Surrogate-model predictions

Crystal, Space group, Case, Functional, Result
rutile SnO2, P42/mnm, Sc on Sn's site next to Y on Sn's site, estimated DFT-HSE06, pairing energy for Sc_Sn′ + Y_Sn′ -> (Sc_Sn-Y_Sn)′′ (positive means attraction) -0.35 eV
Si2N2O, "Cmc2_1, No. 36", complex formed by Si-site Ga and Si-site W (Ga_Si–W_Si), ML-predicted DFT-HSE06, pairing energy for Ga_Si′ + W_Si^{•} -> (Ga_Si-W_Si)^{×} (positive means attraction) 0.83 eV
BN, "F-43m, No. 216", complex formed by B-site Na and a N vacancy (Na_B–V_N), estimated DFT-HSE06, pairing energy for neutral pair from neutral constituents (positive means attraction) 7.87 eV
wurtzite BeO, -, complex formed by Be-site P and Be-site Y (P_Be–Y_Be), surrogate DFT-HSE06, pairing energy for P_Be′ + Y_Be′ -> (P_Be-Y_Be)′′ (positive means attraction) 3.01 eV